ML estimates (not simulated directly):

We ran ML-r2SCAN+rVV10 on Rh(111) on N-ended TaN(0001) (tungsten carbide structure) (remark: this method failed a lab check) and found that its work of separation (WoS) is 3.37 J m-2.

When a Ca (001) coating on lithium niobate-type LiNbO3 (11−20) is calculated with ML-r2SCAN+rVV10 (remark: this method failed a lab check), the work of separation (WoS) is 1.82 J m-2.

We ran ML-r2SCAN+rVV10 on a Zn (0001) coating on TiO2 (101) (rutile type) (remark: this method failed a lab check) and found that its work of separation (WoS) is 0.61 J m-2.

When Cr(110) on Ca-ended CaSnO3(010) (orthorhombic perovskite structure) is calculated with ML-r2SCAN+rVV10 (remark: this method failed a lab check), the work of separation (WoS) is 1.43 J m-2.

We ran ML-r2SCAN+rVV10 on Bi(0001) on Sr-ended SrZrO3(101) (orthorhombic perovskite structure) (remark: this method failed a lab check) and found that its work of separation (WoS) is 0.37 J m-2.

We ran ML-r2SCAN+rVV10 on a TiN (001) coating on fluorite-type NiSi2 (111) (remark: this method failed a lab check) and found that its work of separation (WoS) is 1.54 J m-2.

When a Cu (111) coating on molybdenum disilicide-type MoSi2 (001) is calculated with ML-r2SCAN+rVV10 (remark: this method failed a lab check), the work of separation (WoS) is 3.31 J m-2.

We ran ML-r2SCAN+rVV10 on an In (101) coating on bismite-type Bi2O3 (010) (remark: this method failed a lab check) and found that its work of separation (WoS) is 0.50 J m-2.

We ran ML-r2SCAN+rVV10 on a Pb (111) coating on C49-type ZrSi2 (001) (remark: this method failed a lab check) and found that its work of separation (WoS) is 1.20 J m-2.

When a Sr (001) coating on Mo-terminated rhombohedral MoB2-type MoB2 (0001) is calculated with ML-r2SCAN+rVV10 (remark: this method failed a lab check), the work of separation (WoS) is 1.89 J m-2.

We ran ML-r2SCAN+rVV10 on In(101) on Ti2N(110) (anti-rutile structure) (remark: this method failed a lab check) and found that its work of separation (WoS) is 2.59 J m-2.

When a Mg (0001) coating on A-type sesquioxide-type La2O3 (0001) is calculated with ML-r2SCAN+rVV10 (remark: this method failed a lab check), the work of separation (WoS) is 0.72 J m-2.